Zn migration by the vacancy mechanism in ZnF2 (I41/amd) (charge: 2, path: the easiest) was studied in ML-HSE06 on a learned potential's paths, where its migration barrier equals 0.53 eV.

Within ML-r2SCAN on a learned potential's paths, Sm vacancy diffusion in PaSmO₄ (I4₁/amd) (ion charge: 3, path: the easiest) is found to have a migration barrier of 3.41 eV.

W vacancy diffusion in W₂C (Pbcn) (path: the easiest) was studied in ML-r2SCAN on a learned potential's paths, where its migration barrier equals 2.78 eV.

Sc vacancy diffusion in Ga₄ScSi₃N₉ (Cm) (ion charge: 3, path: the easiest) was studied in ML-r2SCAN on a learned potential's paths, where its migration barrier equals 1.42 eV.

Within ML-r2SCAN on a learned potential's paths, O vacancy diffusion in ZrBa₂O₄ (Pbam) (ion charge: -2, path: the easiest) is found to have a migration barrier of 0.44 eV.

Interstitial Ba diffusion in NbInBa₂S₆ (C2/m) (ion charge: 2, path: the easiest) was studied in ML-HSE06 on a learned potential's paths, where its migration barrier equals 0.75 eV.

Within ML-HSE06 on a learned potential's paths, Nd vacancy diffusion in FeHf₄Nd₄O₁₅ (P23) (ion charge: 3, path: the easiest) is found to have a migration barrier of 2.75 eV.

O migration by the vacancy mechanism in SbAsO5 (Imm2) (charge: -2, path: the easiest) was studied in ML-HSE06 on a learned potential's paths, where its migration barrier equals 1.09 eV.